formula & space group & system & method & result \\
\hline
RbBeInCl₄ & P2₁/m & evaluated at temperature T = 300 K & ML-r2SCAN+rVV10 & isotopically pure lattice thermal conductivity 0.44 W/(m K) \\
Ba₂CaSe₃ & P3̄m1 & - & ML-r2SCAN+rVV10 & mean lattice thermal conductivity with one isotope of each element at 300 K by the Boltzmann equation in r2SCAN 4.3 W/(m K) \\
ZnHf₂O₅ & P6₃/mmc & evaluated at temperature T = 300 K & ML-r2SCAN & isotopically pure lattice thermal conductivity 5.8 W/(m K) \\
TiSn₄O₁₀ & P1̄ & evaluated at temperature T = 300 K & ML-r2SCAN & isotopically pure lattice thermal conductivity 19.0 W/(m K) \\
copper tungsten sulfide (Cu₂WS₄) & P2₁ & evaluated at temperature T = 300 K & ML-r2SCAN+rVV10 & isotopically pure lattice thermal conductivity 4.7 W/(m K) \\
In₃GaAs₃P & P6₃mc & - & ML-r2SCAN+rVV10 & mean lattice thermal conductivity with one isotope of each element at 300 K by the Boltzmann equation in r2SCAN 23.1 W/(m K) \\
AlIn₂GaSe₆ & Cmc2₁ & evaluated at temperature T = 300 K & ML-r2SCAN & isotopically pure lattice thermal conductivity 1.81 W/(m K) \\
Al2Ga3H5F20 & P-1 & at 300 K & ML-r2SCAN & isotopically pure lattice thermal conductivity 2.74 W/(m K) \\
CaTe₂O₆ & Cmcm & evaluated at temperature T = 300 K & ML-r2SCAN & isotopically pure lattice thermal conductivity 2.80 W/(m K) \\
BiGaCr2S6 & P21/m & at 300 K & ML-r2SCAN & isotopically pure lattice thermal conductivity 6.3 W/(m K) \\
NaGaGeO₄ & Pmn2₁ & evaluated at temperature T = 300 K & ML-r2SCAN & isotopically pure lattice thermal conductivity 4.5 W/(m K) \\
Ga₂Si₂S₇ & Fdd2 & - & ML-r2SCAN & mean lattice thermal conductivity with one isotope of each element at 300 K by the Boltzmann equation in r2SCAN 3.3 W/(m K) \\